Machine-learning estimates, not calculations

α-quartz SiO2, Cu interstitial beside B replacing a Si atom by ML-predicted HSE06 → energy lowering upon pairing, B_Si(-1) + Cu_i(-1) → B_Si–Cu_i(-2) -0.35 eV
HfO2 (Pca21), complex of carbon in place of one hafnium atom and tellurium on the oxygen site by estimated HSE06 → binding energy with the Fermi level at the host's own trapped hole's level 2.74 eV